A fitted model's guesses for real and hypothetical materials (not simulated directly)

[ML-r2SCAN+rVV10] CuZn (110)/LaScO3 (100) (remark: this method failed a lab check): work of separation W_sep = 1.1 J/m²